Estimated by a model fitted to DFT

P-3m1 CaO2H2(0001) on I41/amd TbVO4(100)
functional: ML-predicted r2SCAN+rVV10
ideal work of separation (W_sep): 0.6 J/m^2

NbPd₃(001) [I4/mmm]/VTc(110) [Pm-3m] stack
functional: ML-predicted r2SCAN+rVV10
ideal work of separation (W_sep): 5 J/m^2

Yb(100) [Fm-3m]/Ta₂N(0001) [P-31m] stack
functional: ML-predicted r2SCAN+rVV10
ideal work of separation (W_sep): 2.6 J/m^2

RbLuO₂(10-14) [R-3m]/Cu₃TaS₄(110) [P-43m] stack
functional: ML-predicted r2SCAN+rVV10
ideal work of separation (W_sep): 1.2 J/m^2

R-3c LaCuO3(01-12) on Fd-3m SrPd2(100)
functional: ML-predicted r2SCAN+rVV10
ideal work of separation (W_sep): 3.6 J/m^2

Hf₃Al₃C₅(0001) [P6₃/mmc]/YSi₂(10-10) [P6/mmm] stack
functional: ML-predicted r2SCAN+rVV10
ideal work of separation (W_sep): 2.3 J/m^2

YIr₂(110) [Fd-3m]/LaCd(100) [Pm-3m] stack
functional: ML-predicted r2SCAN+rVV10
ideal work of separation (W_sep): 3.8 J/m^2

TiW(110) [Fd-3m] [bcc (110)]/Pt₂Ge(10-10) [P-62m] stack
functional: ML-predicted r2SCAN+rVV10
ideal work of separation (W_sep): 4.8 J/m^2

MoTe₂(0001) [P6₃/mmc]/Li₂Te(111) [Fm-3m] stack
functional: ML-predicted r2SCAN+rVV10
ideal work of separation (W_sep): 0.3 J/m^2

RuB₂(110) [Pmmn]/ZrGe(110) [Pnma] stack
functional: ML-predicted r2SCAN+rVV10
ideal work of separation (W_sep): 3 J/m^2

ZrSi(010) [Cmcm]/RuAl(100) [Pm-3m] stack
functional: ML-predicted r2SCAN+rVV10
ideal work of separation (W_sep): 5.3 J/m^2

R-3 CaPdF6(01-12) on P63mc GaN(11-20)
functional: ML-predicted r2SCAN+rVV10
ideal work of separation (W_sep): 1.4 J/m^2